Hf3GeO8 (space group I-42m, tetragonal), Ni incorporated on the Ge sublattice, at the chemical potential limit most favorable to the defect by ML-r2SCAN with HSE06 band edges (remark: further charges may be stable) -> defect formation energy at mid-gap 0.22 eV
Ge2SiO6 (space group Ibam, orthorhombic), Al incorporated on the Si sublattice, at the chemical potential limit most favorable to the defect by ML-r2SCAN with HSE06 band edges (remark: further charges may be stable) -> defect formation energy at mid-gap 1.12 eV
Zn4Ta2O9 (space group P-3c1, trigonal), Li incorporated on the Zn sublattice by an ML model of the study of a defect (r2SCAN, against HSE06's band edges, with one trapped carrier's self-interaction removed) (remark: further charges may be stable) -> defect formation energy for a midgap Fermi level, minimized over the allowed atomic chemical potentials -0.08 eV
LaSiAsP2 (space group Pna2_1, orthorhombic), Cu interstitial defect by an ML model of the study of a defect (r2SCAN, against HSE06's band edges) (remark: further charges may be stable) -> defect formation energy for a midgap Fermi level, minimized over the allowed atomic chemical potentials 0.90 eV
Na2SrCa3Si6H2O18 (space group P-1, triclinic), Sr vacancy, at the chemical potential limit most favorable to the defect by ML-r2SCAN with HSE06 band edges (remark: further charges may be stable) -> defect formation energy at mid-gap 0.83 eV
KSb (space group P2_1/c, monoclinic), H interstitial defect, at the chemical potential limit most favorable to the defect by ML-r2SCAN+rVV10 with HSE06 band edges (remark: further charges may be stable) -> defect formation energy at mid-gap 1.46 eV
ZnIn2TeSe3 (space group P1, triclinic), Cr incorporated on the Te sublattice, at the chemical potential limit most favorable to the defect by ML-r2SCAN+rVV10 with HSE06 band edges (remark: further charges may be stable) -> defect formation energy at mid-gap 2.10 eV
Ba8Ca4SbP7 (space group P4/nmm, tetragonal), native Ca interstitial, at the chemical potential limit most favorable to the defect by ML-r2SCAN+rVV10 with HSE06 band edges (remark: further charges may be stable) -> defect formation energy at mid-gap 0.14 eV
indium zinc sulfide (space group R-3m, rhombohedral), native In interstitial, at the chemical potential limit most favorable to the defect by ML-r2SCAN+rVV10 with HSE06 band edges (remark: further charges may be stable) -> defect formation energy at mid-gap -0.07 eV
Al2Si2O7 (space group P21/c), interstitial F by an ML model of the study of a defect (r2SCAN, against HSE06's band edges) (remark: further charges may be stable) -> defect formation energy for a midgap Fermi level, minimized over the allowed atomic chemical potentials 1.51 eV
monocalcium silicate (space group R-3, rhombohedral), native Si interstitial, at the chemical potential limit most favorable to the defect by ML-r2SCAN with HSE06 band edges (remark: further charges may be stable) -> defect formation energy at mid-gap 4.08 eV
schafarzikite-type MgSb2O4, Se incorporated on the Sb sublattice, at the chemical potential limit most favorable to the defect by ML-r2SCAN with HSE06 band edges (remark: further charges may be stable) -> defect formation energy at mid-gap 1.65 eV
BeSiAsP (space group I2_12_12_1, orthorhombic), Nb incorporated on the Si sublattice, at the chemical potential limit most favorable to the defect by ML-r2SCAN with HSE06 band edges (remark: further charges may be stable) -> defect formation energy at mid-gap 2.56 eV
LaCuO3 (space group Ama2, orthorhombic), native Cu interstitial, at the chemical potential limit most favorable to the defect by ML-r2SCAN with HSE06 band edges (remark: further charges may be stable) -> defect formation energy at mid-gap 1.27 eV
CdZnTe2 (space group P3m1, trigonal), Fe incorporated on the Zn sublattice, at the chemical potential limit most favorable to the defect by ML-r2SCAN+rVV10 with HSE06 band edges (remark: further charges may be stable) -> defect formation energy at mid-gap 0.36 eV
Al5C3N (space group P63/mmc), interstitial Sn by an ML model of the study of a defect (r2SCAN, against HSE06's band edges) (remark: further charges may be stable) -> defect formation energy for a midgap Fermi level, minimized over the allowed atomic chemical potentials 6.18 eV
LiAgSiS3 (space group P2_1/c, monoclinic), Ag vacancy, at the chemical potential limit most favorable to the defect by ML-r2SCAN with HSE06 band edges (remark: further charges may be stable) -> defect formation energy at mid-gap -0.25 eV
Cs3Sm3Cd3Bi2TeS11 (space group P-1, triclinic), Al incorporated on the Sm sublattice, at the chemical potential limit most favorable to the defect by ML-r2SCAN+rVV10 with HSE06 band edges (remark: further charges may be stable) -> defect formation energy at mid-gap 0.95 eV
YBO2Se (space group Cmc2_1, orthorhombic), H interstitial defect, at the chemical potential limit most favorable to the defect by ML-r2SCAN with HSE06 band edges (remark: further charges may be stable) -> defect formation energy at mid-gap 1.61 eV
SrZnS2 (space group Pmc21), Zn on Sr's site, in the growth that favours it most by ML-r2SCAN with HSE06 band edges (remark: further charges may be stable) -> defect formation energy at mid-gap 0.93 eV
TlBSe2 (space group Pna2_1, orthorhombic), H interstitial defect, at the chemical potential limit most favorable to the defect by ML-r2SCAN with HSE06 band edges (remark: further charges may be stable) -> defect formation energy at mid-gap 1.12 eV
MgCuP (space group F-43m, cubic), Al incorporated on the Mg sublattice, at the chemical potential limit most favorable to the defect by ML-r2SCAN+rVV10 with HSE06 band edges (remark: further charges may be stable) -> defect formation energy at mid-gap 0.84 eV
Pb5Zr4TiO15 (space group Cm), Nb on Ti's site, in the growth that favours it most by ML-r2SCAN with HSE06 band edges (remark: further charges may be stable) -> defect formation energy at mid-gap 0.17 eV
CsRbMgSn (space group Amm2, orthorhombic), native Cs interstitial, at the chemical potential limit most favorable to the defect by ML-r2SCAN with HSE06 band edges (remark: further charges may be stable) -> defect formation energy at mid-gap 0.81 eV